Approximate values: calculated results with some random noise added.

Entry for a vertical GeSe/SnSe2 heterostructure of monolayers (remark: unreliable, as it has next to no gap): approximate r2SCAN+rVV10 with HSE06 band edges electron barrier from SnSe2 into GeSe = about 1.2 eV.
According to approximate r2SCAN+rVV10 with HSE06 band edges, the electron barrier from HfS3 into ZrSeS for ZrSeS on HfS3 equals -0.30 eV.
Using approximate r2SCAN+rVV10 with HSE06 band edges, we find that the electron barrier from InSe into InOCl for a vertical InOCl/InSe heterostructure of monolayers is -0.5 eV.
The approximate r2SCAN+rVV10 with HSE06 band edges data give the electron barrier from PtTeSe into CdPSe3 for a vertical CdPSe3/PtTeSe heterostructure of monolayers as about 0.31 eV.
Density functional theory with approximate r2SCAN+rVV10 with HSE06 band edges puts the electron barrier from MoSi2N4 into MgPSe3 for a vertical MgPSe3/MoSi2N4 heterostructure of monolayers at about 0.1 eV.
For reference, the approximate r2SCAN+rVV10 with HSE06 band edges electron barrier from MoSSe into PbFI for a vertical PbFI/MoSSe heterostructure of monolayers is about -0.44 eV.
For reference, the approximate r2SCAN+rVV10 with HSE06 band edges electron barrier from MoSe2 into Bi2Te2S for a vertical Bi2Te2S/MoSe2 heterostructure of monolayers is -1.15 eV.
The approximate r2SCAN+rVV10 with HSE06 band edges data give the electron barrier from ZrNCl into LaOI for a vertical LaOI/ZrNCl heterostructure of monolayers as 1.7 eV.
With exchange and correlation described by approximate r2SCAN+rVV10 with HSE06 band edges, the electron barrier from PbI2 into WSe2 for WSe2 on PbI2 is 0.83 eV.
The approximate r2SCAN+rVV10 with HSE06 band edges functional places the electron barrier from In2Se3-oct into PbBi2Te4 for PbBi2Te4 on In2Se3-oct at about 0.4 eV.
Approximate r2SCAN+rVV10 with HSE06 band edges electron barrier from PtS2 into Mo0.5W0.5S2 for Mo0.5W0.5S2 on PtS2: about 0.49 eV.
Going by approximate r2SCAN+rVV10 with HSE06 band edges, the electron barrier from WSi2N4 into BiOBr for BiOBr on WSi2N4 should be about -2.3 eV.
In approximate r2SCAN+rVV10 with HSE06 band edges, the electron barrier from Mo0.75W0.25S2 into HfSeS associated with HfSeS on Mo0.75W0.25S2 is about -0.67 eV.
The approximate r2SCAN+rVV10 with HSE06 band edges functional places the electron barrier from MoSe2 into LaOBr for a vertical LaOBr/MoSe2 heterostructure of monolayers at about 1.29 eV.
